crystal & symmetry & case & method & remark & depth of the defect's deepest level from the nearer band edge [eV] \\
\hline
Mg$_{4}$ZnSe$_{5}$ & R3m & As dopant on a Se site & ML-r²SCAN+rVV10, against HSE06's band edges & - & 1.29 \\
AgInS2 & Pna21 & Pd on In's site & ML-r²SCAN, against HSE06's band edges & - & 0.71 \\
PdSiSe$_{3}$ & C2/m & interstitial C & ML-r²SCAN+rVV10, against HSE06's band edges & - & 0.65 \\
Sb$_{2}$At$_{5}$I$_{5}$Cl$_{12}$ & P$\bar{1}$ & S dopant on a Cl site & ML-r²SCAN+rVV10, against HSE06's band edges & - & 0.81 \\
CdTe & P6$_{3}$mc & interstitial H & ML-r²SCAN, against HSE06's band edges & - & 0.52 \\
Zr$_{2}$ON$_{2}$ & C2/m & Sc dopant on a Zr site & ML-r²SCAN, against HSE06's band edges & - & 0.61 \\
SiO$_{2}$ & C2/c & interstitial H & ML-r²SCAN, against HSE06's band edges & - & 2.73 \\
Li$_{2}$Ga$_{2}$TeSe$_{3}$ & C2 & interstitial Na & ML-r²SCAN, against HSE06's band edges & - & 0.406 \\
KNi2AlN6 & P-31m & Co on Ni's site & ML-r²SCAN, against HSE06's band edges & - & 0.81 \\
CdZn2Se3 & Cc & Na on Cd's site & ML-r²SCAN+rVV10, against HSE06's band edges & - & 0.318 \\
CaHf(AlO$_{3}$)$_{2}$ & R$\bar{3}$c & vacancy on the O sublattice & ML-r²SCAN, against HSE06's band edges & - & 2.97 \\
CdZnS$_{2}$ & P$\bar{4}$m2 & Ge dopant on a S site & ML-r²SCAN, against HSE06's band edges & - & 1.21 \\
Tm2S3 & P21/m & Zn on Tm's site & ML-r²SCAN, against HSE06's band edges & 4f levels left out & 0.442 \\
AlSb & F$\bar{4}$3m & interstitial Ag & ML-r²SCAN+rVV10, against HSE06's band edges & - & 0.317 \\
B4C & Cm & Ti on B's site & ML-r²SCAN, against HSE06's band edges & - & 1.56 \\
Cu2La2Te3S & C2 & Cr on Cu's site & ML-r²SCAN+rVV10, against HSE06's band edges & - & 0.401 \\